{"formula": "Te-Ge-Se-Ga glass (34 at.% Ge, 14 at.% Se and 7 at.% Ga, balance Te)", "xc": "an ML model of a learned potential", "mass density ρm [g/cm^3]": 5.1}